Surrogate-model predictions

compound  system  method  remark  (4+/3+) level relative to the valence band maximum [eV]
monoclinic HfO₂  fluorine in an interstitial position neighboring manganese in an interstitial position  ML-HSE06  shallow levels aren't counted  0.71